Formula; Symmetry; Theory; Remark; ω_max(Γ) [cm-1]
Ga3LaO7Zn; Pbam, orthorhombic; ML-DFT (r2SCAN); without LO-TO splitting; 783